ML-r²SCAN predicts that ScCuBiO4 (No. 99) (at 300 K) has an isotopically pure lattice thermal conductivity of 7.1 W/(m K). ML-r²SCAN predicts that Cs4Li2Sn3Hg3Se3S9 (P-1) (at 300 K) has an isotopically pure lattice thermal conductivity of 0.34 W/(m K). ML-r²SCAN predicts that BaMg2Ca2F10 (P21) (at 300 K) has an isotopically pure lattice thermal conductivity of 1.55 W/(m K). ML-r²SCAN gives Na3LaTbScO6 (No. 62) (at 300 K) an isotopically pure lattice thermal conductivity of 2.32 W/(m K). ML-r²SCAN gives CuF2 (No. 14) (at 300 K) an isotopically pure lattice thermal conductivity of 5.8 W/(m K). ML-r²SCAN predicts that Er3Tl4Te13P3 (No. 62) (at 300 K) has an isotopically pure lattice thermal conductivity of 0.298 W/(m K). ML-r2SCAN+rVV10 predicts that Zn2In2Ga3Ir3S14 (Pca21) (temperature: 300) has a mean lattice thermal conductivity with one isotope of each element at 300 K by the Boltzmann equation in r2SCAN of 5.5 W/(m K). ML-r2SCAN+rVV10 predicts that AlP2 (Pnma) (at 300 K) has an isotopically pure lattice thermal conductivity of 22.7 W/(m K). ML-r2SCAN+U gives VSiF6 (R-3) (at 300 K) an isotopically pure lattice thermal conductivity of 8.8 W/(m K). ML-r2SCAN+rVV10 gives Ac2PbAt2 (R-3m) a mean lattice thermal conductivity with one isotope of each element at 300 K by the Boltzmann equation in r2SCAN of 1.89 W/(m K). ML-r²SCAN predicts that ferroelectric KH2PO4 (at 300 K) has an isotopically pure lattice thermal conductivity of 1.47 W/(m K). ML-r²SCAN gives LiHgPSe4 (No. 82) (at 300 K) an isotopically pure lattice thermal conductivity of 0.78 W/(m K). ML-r2SCAN+rVV10 gives ordered ZnGa2Se2.5S1.5 (No. 147) a mean lattice thermal conductivity with one isotope of each element at 300 K by the Boltzmann equation in r2SCAN of 7.1 W/(m K). ML-r2SCAN+U predicts that AgPdCrO4 (No. 74) (at 300 K) has an isotopically pure lattice thermal conductivity of 6.6 W/(m K). ML-r²SCAN predicts that ordered LaSc0.5In4.5As4N2 (No. 2) has a mean lattice thermal conductivity with one isotope of each element at 300 K by the Boltzmann equation in r2SCAN of 2.85 W/(m K). ML-r2SCAN+rVV10 gives ZnInAlTeSe3 (No. 1) (at 300 K) an isotopically pure lattice thermal conductivity of 5.8 W/(m K). ML-r²SCAN gives ordered Ba1.2Sr0.8TaSbO6 (No. 1) (at 300 K) an isotopically pure lattice thermal conductivity of 1.44 W/(m K). ML-r2SCAN+rVV10 predicts that MnCuP (No. 166) (at 300 K) has an isotopically pure lattice thermal conductivity of 2.89 W/(m K). ML-r2SCAN+rVV10 gives AuCuIn2Te4 (No. 82) a mean lattice thermal conductivity with one isotope of each element at 300 K by the Boltzmann equation in r2SCAN of 1.15 W/(m K). ML-r²SCAN gives Be3HgB8Se4S12 (P2/c) (at 300 K) an isotopically pure lattice thermal conductivity of 4.0 W/(m K). ML-r2SCAN+U gives Zr3Mn4V7O25 (No. 136) (at 300 K) an isotopically pure lattice thermal conductivity of 4.3 W/(m K). ML-r2SCAN+rVV10 gives Ar3ZnCu2GeSe10 (No. 1) a mean lattice thermal conductivity with one isotope of each element at 300 K by the Boltzmann equation in r2SCAN of 0.95 W/(m K). ML-r²SCAN gives KGaSiO4 (No. 159) (at 300 K) an isotopically pure lattice thermal conductivity of 1.82 W/(m K). ML-r²SCAN gives Zn2MoO5 (No. 12) (at 300 K) an isotopically pure lattice thermal conductivity of 1.34 W/(m K).